Estimates for ideal, clean interfaces

| compound | theory | remark | work of separation [J m⁻²] |
|---|---|---|---|
| Ag(111) on zinc blende-type SiC(110) | estimated r2SCAN+rVV10 | this method failed its lab check | 1.94 |
| hexagonal SrAgP(0001) with an orthorhombic BiTi8O7(010) overlayer | estimated r2SCAN+rVV10 | this method failed a lab check: work of separation | 1.35 |
| tetragonal LaOF(101) with a rhombohedral CsICl2(11-20) overlayer | estimated r2SCAN+rVV10 | - | 0.33 |
| cubic YB12(110) with a tetragonal Zr5Te4(100) overlayer | estimated r2SCAN+rVV10 | - | 1.65 |